Estimates, from a fitted model

Table. ML-estimated bandgap [eV].
K2.92Na0.08LiCr2Se8 is 1.23
CdSe0.9Te0.1 is 1.61
Fe2Mg3Ge6O18 is 3.08
HoLiGe3O8 is 5.27
Cs6Mg3B4O12 (P-1) is 5.20
HgYCsTe3 is 1.75
YKSe2 (R-3m) is 3.28
W16.56S1.44O49 is 2.68
CsYSe2 is 3.16
Li3ScP2O8 is 6.80
Tl2ZnSiSe4 is 1.80
AgTlCs2Br6 is 1.57
AgPr2RbSe4 is 1.70
Cu2InO4 is 1.23
YCuBa2N4 is 0.93
NaSbO2 (R-3m) is 2.78
Cs3Sb1.6Bi0.4Cl9 is 2.84
Sr3SnO0.96Se0.04 is 0.58
Tb13K9S24 is 3.41
CaZn0.9Mn0.1C2O6 is 4.81
Zn2As0.51P0.49HO5 is 4.66
Br2Cs2IK is 6.04
EuLi2SiS4 is 2.68
AgGa0.3In0.7S2 is 2.10